ML estimates for real and hypothetical materials:

When Bi8Ge5O24C (I-4) is calculated with ML-HSE06, the estimated E_gap is 4.58 eV.

When MgAgH3 (P-43m) is calculated with ML-DD-r²SCANH with spin-orbit coupling, the estimated E_gap is 3.33 eV.

When Ni3Mg3P2Se8 (P1) is calculated with ML-GW (G0W0@r²SCAN), the estimated E_gap is 0.99 eV.

We ran ML-HSE06 on MgB2Br8 (P-3m1) and found that its estimated E_gap is 5.22 eV.

When C10H8AuCl2N3O3 (C2/c) is calculated with ML-HSE06, the estimated E_gap is 2.72 eV.

We ran ML-GW (G0W0@r²SCAN) on ZnCa4O5 (I4) and found that its estimated E_gap is 5.56 eV.

We ran ML-DD-r²SCANH with spin-orbit coupling on ZnY2CaO5 (P21/c) and found that its estimated E_gap is 5.77 eV.

We ran ML-HSE06 on Pt2Ni6Sb (P-1) and found that its estimated E_gap is 0.00 eV.